Compound; Space group; System; Functional; Remark; Result
amorphous 69.3HfO2–30.7B2O3 (mol%); -; -; ML-r2SCAN+rVV10; a learned potential made the glass; Young's modulus 104 GPa
α-Al(110)/trigonal Li2ZrF6(10-10) contact; -; -; ML-r2SCAN+rVV10 with HSE06 band edges; this method failed a lab check; electron barrier 1.58 eV
ML WSSe (Se side down) supported on PtTe2; -; -; ML-r2SCAN+rVV10; -; unrelaxed work of separation 0.28 J/m²
B2 VTc(100)/orthorhombic RuP2(101) contact; -; -; ML-r2SCAN+rVV10 with HSE06 band edges; this method failed a lab check; electron barrier 0.45 eV
Cs3PdF6; P4/mnc; -; ML-r2SCAN meta-GGA; -; mean electron mass 3.9 electron masses
hexagonal KNaO2 (potassium sodium oxide); #194; (10-11) face; ML-r2SCAN meta-GGA; -; ionization potential 2.01 eV
amorphous SiO2/HfO2 with an oxide layer of 75% Al and 25% Lu; -; -; ML-r2SCAN meta-GGA; "a learned potential made the glass; this method failed a lab check; the HfO2 is largely crystalline"; threshold shift 0.025 V
amorphous hafnium zirconium aluminum boron oxide (Hf₀.₅Zr₀.₂₉Al₀.₁₂B₀.₀₉O₁.₈₉₅); -; -; ML-r2SCAN with HSE06's shift; "a learned potential made the glass; this method failed a lab check"; estimated Tauc gap 5.34 eV
amorphous Y0.7Sc0.3O1.09N0.27/InGaAs2 insulator-semiconductor interface; -; -; ML-r2SCAN with hybrid band edges; "a learned potential made the glass; this method failed a lab check"; electron barrier 2.26 eV
junction between InAlP (In fraction 0.5625) and Cd0.0625Mg0.9375S0.6875Se0.3125, strained to AlAs0.25P0.75 (001); -; -; ML-HSE06 with spin–orbit coupling; this method failed a lab check; hole barrier from the first layer into the second 1.42 eV
cubic intermetallic LaMn; #221; (110) face; ML-r2SCAN meta-GGA; -; surface energy 0.80 J/m²
a-AsSbTe (atomic ratio As:Sb:Te = 11:29:60); -; -; ML-r2SCAN+rVV10; a learned potential made the glass; Young's modulus 20.7 GPa
Cu2MgTe2; R-3m; -; ML-r2SCAN meta-GGA; -; shear modulus 25.1 GPa
amorphous Lu2Zn2O5 on 4H-SiC; -; -; ML-r2SCAN with hybrid band edges; "a learned potential made the glass; this method failed a lab check"; electron barrier -0.90 eV
orthorhombic Li6Bi7SbTe16; #26; -; ML-r2SCAN meta-GGA; -; electronic permittivity by r2SCAN 16.0
a-Si29.4Al3.1B1.7O65.9; -; -; ML-r2SCAN meta-GGA; a learned potential made the glass; static dielectric constant 3.92
monoclinic BeIrBr6 (beryllium iridium bromide); #5; (001) face; ML-r2SCAN meta-GGA; -; work function 6.59 eV
a-Hf19Zr14.3O66.7; -; -; ML-r2SCAN+rVV10; a learned potential made the glass; Young's modulus 146 GPa
amorphous TcO2/Si insulator-semiconductor interface; -; -; ML-r2SCAN with hybrid band edges; "a learned potential made the glass; this method failed a lab check"; electron barrier 0.20 eV
KNbO3/Sr0.5Ca0.5Sn0.25Ti0.75O3 on K0.5Ag0.5TaO3(001); -; -; an ML model of a dielectric-dependent hybrid with spin–orbit coupling; this method failed a lab check; hole barrier from the first layer into the second 0.14 eV
orthorhombic DyTaN2 (dysprosium tantalum nitride); #62; (100) face; ML-r2SCAN meta-GGA; -; surface energy 2.26 J/m²
rhombohedral diphosphorus triselenide; #166; (0001) face, from the bulk band edges; ML-HSE06 hybrid DFT; -; ionization potential 5.20 eV
CsHfReN4; P-3; -; ML-r2SCAN and r2SCAN+rVV10; -; static permittivity 9.8
orthorhombic barium arsenate; #72; -; ML-r2SCAN meta-GGA; -; mean lattice thermal conductivity with one isotope of each element at 300 K by the Boltzmann equation in r2SCAN 1.14 W/(m K)
crystalline FeW/amorphous HfO2; -; -; ML-r2SCAN meta-GGA; a learned potential made the glass; unrelaxed work of separation 2.96 J/m²
amorphous Si62Na38 oxide; -; -; ML-r2SCAN+rVV10; a learned potential made the glass; formation energy -2.78 eV/atom
P20H44Li2N4; I4; -; ML-r2SCAN+rVV10; -; mean electron mass 1.98 electron masses
rhombohedral Nd4Ge3S12; #161; -; ML-r2SCAN meta-GGA; -; hole mass 1.88 m_e
a-GeSiAsSeS (atomic ratio Ge:Si:As:Se:S = 12:15:23:17:33); -; -; ML-r2SCAN+D3; a learned potential made the glass; formation energy -0.27 eV/atom
tetragonal AgMg2YS4 (silver magnesium yttrium sulfide); #121; missing silver atom (v_{Ag}), Δμ at the growth limit of lowest defect ΔH_f; ML-r2SCAN with HSE06 band edges; further charges may be stable; formation energy with Fermi level in mid gap 0.39 eV
MgC2S4·2H2O; Fddd; -; ML-r2SCAN+rVV10; -; hole mass 2.73 m_e
Ir3Zr/amorphous SiO2; -; -; ML-r2SCAN meta-GGA; a learned potential made the glass; unrelaxed work of separation 1.44 J/m²